Output of a DFT surrogate for real and hypothetical materials

Formula; Space group; System; Method; Remark; Result
Td-WTe2/1L-Sb2Te3 junction; -; -; ML-r2SCAN+rVV10; -; energy per unit area to separate the interface into unrelaxed slabs 0.3 J m-2
Ti2Nb5Al2Au; C2; -; ML-r²SCAN; -; modulus of rigidity (G) 55 GPa
YCuOS; P4/nmm, No. 129; Cu-site vacancy; ML-DD-RSH-CAM; further charges may be stable; (-/0) acceptor level above the valence band 0.0 eV
In0.3125Ga0.6875As0.125Sb0.875/Al0.3125Ga0.6875As0.4375Sb0.5625 heterojunction, strained to InP (001); -; -; ML-HSE06 with spin–orbit coupling; this method failed a lab check; CBM of Al0.3125Ga0.6875As0.4375Sb0.5625 relative to In0.3125Ga0.6875As0.125Sb0.875 0.2 eV
Sr2InF7; P21/c; -; ML-r²SCAN; -; estimated band gap E_g 6.1 eV
CaIn2GeN4; I-42m, No. 121; -; ML-r2SCAN, without spin-orbit coupling, over all directions; -; CBM effective mass 0.18 mₑ
melt-quenched amorphous Si25K11.5B3.2O60.4; -; -; ML-r2SCAN with HSE06's shift; "a learned potential made the glass; this method failed a lab check"; estimated Tauc gap 6.3 eV
ScCo on Si(111), with segregated Ti; -; -; ML-r2SCAN with HSE06 band edges; this method failed a lab check; n-type Schottky barrier 0.2 eV
amorphous SiO2/HfO2 interface modified by an oxide layer of 75 at.% Ti and 25 at.% Ge on a cation basis; -; -; ML-r²SCAN; "a learned potential made the glass; this method failed a lab check; the HfO2 is largely crystalline"; threshold voltage shift ΔV_th -0.08 V
YRhGe2; Cmcm, No. 63; -; ML-r²SCAN; -; mean linear CTE at 300 K 11 10⁻⁶/K
melt-quenched amorphous Sn23.9In7.6Ge3.1O65.4; -; -; ML-r2SCAN with HSE06's shift; "a learned potential made the glass; this method failed a lab check"; estimated Tauc gap 2.2 eV
MnFeN2; I-42d; -; ML-r²SCAN; -; mean linear CTE at 300 K 4 10⁻⁶/K
double perovskite Sr2MgMoO6; P21/c, No. 14; paired Mg-on-Sr and Sr-on-Mg antisites, charge: 0; ML-r²SCAN; -; energy required to interchange two atoms on nearby lattice sites 3.2 eV
LiTlCaSe3; C2221, No. 20; -; ML-r2SCAN+rVV10; -; E_f -1.2 eV/atom
In2Te2Se; I41md, No. 109; -; ML-r2SCAN and r2SCAN+rVV10; -; electronic contribution to the dielectric constant 6.1
B5Sb4W2Au8; Imm2, No. 44; -; ML-r2SCAN+rVV10; -; estimated band gap E_g 0.0 eV
Ba3LiTaBr2O5; C2/m; Ti on Ta's site; ML-HSE06; further charges may be stable; (-/0) acceptor level above the valence band 1.1 eV
ordered CaI1.5Cl0.5; C2/m, No. 12; -; ML-r2SCAN and r2SCAN+rVV10; -; electronic contribution to the dielectric constant 3.3
BaCa5W2O6F12; P-1, No. 2; for T = 300 K; ML-r²SCAN; -; lattice contribution to thermal conductivity in the isotopically pure limit 1.6 W m⁻¹ K⁻¹
AuCu; Pm-3m; (310) surface; ML-r²SCAN; -; vacuum work function 4.8 eV
HfTe2/1L-GaTe junction; -; -; ML-r2SCAN+rVV10 with HSE06 band edges; this method failed a lab check; n-type Schottky barrier 1.3 eV
melt-quenched amorphous germanium-arsenic-tellurium (19 at.% Ge, 28 at.% As and 53 at.% Te); -; -; ML-r2SCAN with HSE06's shift; "a learned potential made the glass; this method failed a lab check"; estimated Tauc gap 0.7 eV
CaLaSeS; R3m, No. 160; -; ML-r2SCAN+rVV10; -; E_f -2.3 eV/atom
BaCoO2(001); P21/c, No. 14; from the bulk band edges; ML-HSE06; -; ionisation energy 3.8 eV
melt-quenched amorphous germanium-arsenic-tellurium-sulfur (37 at.% Ge, 5 at.% As, 17 at.% Te and 41 at.% S); -; -; ML-r2SCAN with HSE06's shift; "a learned potential made the glass; this method failed a lab check"; estimated Tauc gap 1.0 eV
CaMnTi(PO4)3(010); Cc, No. 9; -; ML-r²SCAN; -; surface energy 0.9 J m-2
HgZr4N6; C2/m, No. 12; -; ML-HSE06; -; static dielectric constant ε_0 40
ScAlTiO5(001); P4/nmm, No. 129; -; ML-r²SCAN; -; ionisation energy 7.0 eV
CsKSr2As2; P4mm; -; ML-r2SCAN+rVV10; -; hole mass 1.8 mₑ
Sr2Mn3Ga2SeS7; Pmma, No. 51; temperature: 300; ML-r2SCAN+rVV10; -; isotopically pure average lattice thermal conductivity at 300 K (r2SCAN, BTE) 1.5 W m⁻¹ K⁻¹
tetragonal SnO2(110) with a hexagonal NbSe2(0001) overlayer, coincidence cell 2; -; -; ML-r2SCAN+rVV10; this method failed a lab check; W_sep 0.4 J m-2
Ti3C2Cl2/1L-SnS2 junction; -; -; ML-r2SCAN+rVV10; -; energy per unit area to separate the interface into unrelaxed slabs 0.2 J m-2